Machine-learning estimates, not calculations

Calculations on V6Si5(011)/V2MoO8(010) with surrogate r²SCAN+rVV10 (remark: this method failed a lab check: work of separation) yield a work of separation (WoS) of 2.7 J/m2.

Calculations on Cmcm YSi(111) on P-3m1 Co2AlSi2(0001) with surrogate r²SCAN+rVV10 yield a work of separation (WoS) of 2.6 J/m2.